Estimates for ideal, clean interfaces

## Cu3Al (001)/La2O2Se (01-11) junction
ML-r²SCAN+rVV10 results
remark: this method failed a lab check: work of separation
separation work: 0.93 J/m2

## ScS (100)/LuRh2 (100) junction
ML-r²SCAN+rVV10 results
separation work: 2.35 J/m2

## TaAs (001)/ZrSi2 (010) junction
ML-r²SCAN+rVV10 results
separation work: 4.01 J/m2

## Ca (001)/Ti-terminated Ti2AlN (0001)
ML-r²SCAN+rVV10 results
remark: this method has passed no lab check, and failed one on pairs that react
ideal work of separation (W_sep): 2.25 J/m2

## Mg (0001)/Pd2Si (11−21)
ML-r²SCAN+rVV10 results
remark: this method has passed no lab check, and failed one on pairs that react
ideal work of separation (W_sep): 2.28 J/m2

## P63/mmc Tm(0001) on I41/amd WB(001)
ML-r²SCAN+rVV10 results
separation work: 3.96 J/m2

## monoclinic HfO2 (10-1)/AlInN2 (010) [wurtzite (10-10)] junction
ML-r²SCAN+rVV10 results
separation work: 2.14 J/m2

## Sr (0001)/monoclinic MoO2 (100) junction
ML-r²SCAN+rVV10 results
separation work: 2.19 J/m2

## RhSi (100)/Be (0001) junction
ML-r²SCAN+rVV10 results
separation work: 2.59 J/m2

## I4/mmm In(110) on P63/mmc Pt2Si3(0001)
ML-r²SCAN+rVV10 results
separation work: 1.99 J/m2

## AgSbF6 (110)/IrSb3 (110) junction
ML-r²SCAN+rVV10 results
separation work: 0.72 J/m2

## Ag2F (01-11)/Mg2Si (110) junction
ML-r²SCAN+rVV10 results
remark: this method failed a lab check: work of separation
separation work: 2.43 J/m2

## Ga (001)/Ge (111) junction
ML-r²SCAN+rVV10 results
remark: this method failed a lab check: work of separation
separation work: 1.51 J/m2

## C2/c YNbO4(010) on Pna21 BiInO3(110)
ML-r²SCAN+rVV10 results
separation work: 0.62 J/m2

## Cr5B3 (001)/NbP (001) junction
ML-r²SCAN+rVV10 results
separation work: 5.18 J/m2

## Zr3Si (110)/LaRh2 (100) junction
ML-r²SCAN+rVV10 results
separation work: 3.85 J/m2

## V(110) on MoSi2(001) (molybdenum disilicide structure)
ML-r²SCAN+rVV10 results
remark: this method has passed no lab check, and failed one on pairs that react
ideal work of separation (W_sep): 4.83 J/m2

## PtSn2 (111)/hexagonal Si3N4 (11-20) junction
ML-r²SCAN+rVV10 results
remark: this method failed a lab check: work of separation
separation work: 1.57 J/m2

## Ta (100)/BiNbO4 (110) junction
ML-r²SCAN+rVV10 results
remark: this method failed a lab check: work of separation
separation work: 3.27 J/m2

## Sn (100)/Li (111) junction
ML-r²SCAN+rVV10 results
separation work: 1.47 J/m2

## TiSi (001)/Hf3Si2 (110) junction
ML-r²SCAN+rVV10 results
separation work: 3.72 J/m2

## Be (0001)/NaInSe2 (10-14) junction
ML-r²SCAN+rVV10 results
remark: this method failed a lab check: work of separation
separation work: 0.52 J/m2

## fcc Co (111)/tetragonal MoO2 (101) junction
ML-r²SCAN+rVV10 results
separation work: 2.25 J/m2

## hexagonal CdSe (10-10)/BaSe3 (100) junction
ML-r²SCAN+rVV10 results
separation work: 0.76 J/m2

## BaNb7O9 (001)/CsN3 (100) junction
ML-r²SCAN+rVV10 results
remark: this method failed a lab check: work of separation
separation work: 0.95 J/m2

## TaNi3 (010)/CoSi (110) junction
ML-r²SCAN+rVV10 results
separation work: 4.53 J/m2

## TiO2 (100) (P42/mnm)/LiI (100) junction
ML-r²SCAN+rVV10 results
separation work: 0.26 J/m2

## ThTe (110)/Ba4Sb2O (101) junction
ML-r²SCAN+rVV10 results
remark: this method failed a lab check: work of separation
separation work: 0.82 J/m2

## Ir (110)/ZrTe (11-20) junction
ML-r²SCAN+rVV10 results
separation work: 3.9 J/m2

## RbTbSe2 (0001)/ZnTe (111)A junction
ML-r²SCAN+rVV10 results
separation work: 0.33 J/m2

## 4H SiC (10-10)/Y3TaO7 (100) junction
ML-r²SCAN+rVV10 results
separation work: 2.47 J/m2

## MoP (0001)/La2Pd2O5 (110) junction
ML-r²SCAN+rVV10 results
remark: this method failed a lab check: work of separation
separation work: 2.3 J/m2